The numbers that follow are not calculations or measurements: all are machine-learned estimates of what the specified method would give. Some random noise has been added.

For reference, the ML-predicted HSE06 overall cluster binding energy (all species neutral, positive when more stable than the fully separated parts) for the ZnC2V complex in Si is 2.4 eV.
The ML-predicted HSE06 pairwise binding energy for the nearest-neighbour pair of a single Zn atom replacing Ge and substitutional Na on the Si site in SiGe, ordered as zinc blende (the real alloy is random) (remark: all defects neutral) is 1.51 eV.
According to ML-predicted HSE06, the defect-pair binding energy for the Zn interstitial immediately neighbouring H occupying one Si site in silicon (remark: all defects neutral) equals 3.9 eV.
If ML-predicted HSE06 is used for a single Fe atom replacing Ge and one B atom in an interstitial position in adjacent positions in the SiGe lattice, the resulting pair stabilization energy (energy saved by combining two neutral defects into a neutral complex) is 2.42 eV.
